Sc₄CoSn (space group F4̄3m, no. 216) by ML-r2SCAN => bulk modulus −V(∂P/∂V) 76 GPa
TbPdIn2 (space group Cmcm) by ML-r2SCAN => bulk modulus −V(∂P/∂V) 92 GPa
barium metavanadate (space group P2₁/c, no. 14) by ML-r2SCAN => bulk modulus −V(∂P/∂V) 76 GPa
KAg₂Se₂ (space group I4/mmm, no. 139) by ML-r2SCAN+rVV10 => bulk modulus −V(∂P/∂V) 35 GPa
Ca₂Pt₃GeSi₄ (space group P4̄3n, no. 218) by ML-r2SCAN => bulk modulus −V(∂P/∂V) 125 GPa
Ca₂Co₂Rh₃Ni₄ (space group Fmmm, no. 69) by ML-r2SCAN => bulk modulus −V(∂P/∂V) 138 GPa
NiAuVO₆ (space group C2/c, no. 15) by ML-r2SCAN => bulk modulus −V(∂P/∂V) 108 GPa
InGeSe₃ (space group R3̄, no. 148) by ML-r2SCAN+rVV10 => bulk modulus −V(∂P/∂V) 25 GPa
ThRu₄As₁₀P₂ (space group Pmmm, no. 47) by ML-r2SCAN => bulk modulus −V(∂P/∂V) 149 GPa
NiNS (space group Pmn21) by ML-r2SCAN => bulk modulus −V(∂P/∂V) 70 GPa
Y4ZnGaNi2C2 (space group P-1) by ML-r2SCAN => bulk modulus −V(∂P/∂V) 89 GPa
La₅Ag₂Ga (space group I4/mcm, no. 140) by ML-r2SCAN => bulk modulus −V(∂P/∂V) 40 GPa
Mg₃Sn₂S₆ (space group R3, no. 146) by ML-r2SCAN+rVV10 => bulk modulus −V(∂P/∂V) 42 GPa
SrLa₅LuAg₂Te₁₁ (space group P2, no. 3) by ML-r2SCAN+rVV10 => bulk modulus −V(∂P/∂V) 44 GPa
BaRuPdGe₂ (space group I4̄m2, no. 119) by ML-r2SCAN => bulk modulus −V(∂P/∂V) 63 GPa
CaGaBi (space group P63mc) by ML-r2SCAN+rVV10 => bulk modulus −V(∂P/∂V) 40 GPa
LaPd₄Zn₂Al (space group R3̄m, no. 166) by ML-r2SCAN => bulk modulus −V(∂P/∂V) 109 GPa
Y₁₂Cu₆Al (space group Im3̄, no. 204) by ML-r2SCAN => bulk modulus −V(∂P/∂V) 56 GPa
Hf₂Co₅C₄ (space group Fmmm, no. 69) by ML-r2SCAN => bulk modulus −V(∂P/∂V) 245 GPa
NaCoVSe₃ (space group P2₁/m, no. 11) by ML-r2SCAN => bulk modulus −V(∂P/∂V) 35 GPa
Yb₆Mg₉O₅F₁₉ (space group P1̄, no. 2) by ML-r2SCAN => bulk modulus −V(∂P/∂V) 96 GPa
Ta₂RhPt (space group I4/mmm, no. 139) by ML-r2SCAN => bulk modulus −V(∂P/∂V) 264 GPa
Sr₆AlBa (space group Imm2, no. 44) by ML-r2SCAN => bulk modulus −V(∂P/∂V) 11 GPa
CaAuHf₂Pd (space group P3̄m1, no. 164) by ML-r2SCAN => bulk modulus −V(∂P/∂V) 86 GPa
SmCuGa₂ (space group Cmmm, no. 65) by ML-r2SCAN => bulk modulus −V(∂P/∂V) 92 GPa
NdIr₂ (space group Fd3̄m, no. 227) by ML-r2SCAN => bulk modulus −V(∂P/∂V) 202 GPa
Cu3AlSn2C2 (space group P3m1) by ML-r2SCAN => bulk modulus −V(∂P/∂V) 99 GPa
YRuSiO (space group P4/nmm, no. 129) by ML-r2SCAN => bulk modulus −V(∂P/∂V) 119 GPa
Zr2YPd4P4 (space group Pm) by ML-r2SCAN => bulk modulus −V(∂P/∂V) 142 GPa
Na₄Li₂GeSbS₂ (space group P4₂/mcm, no. 132) by ML-r2SCAN => bulk modulus −V(∂P/∂V) 32 GPa
Pb5SnS6 (space group C2/m) by ML-r2SCAN => bulk modulus −V(∂P/∂V) 59 GPa
Ca3Zn3Al8 (space group Immm) by ML-r2SCAN => bulk modulus −V(∂P/∂V) 62 GPa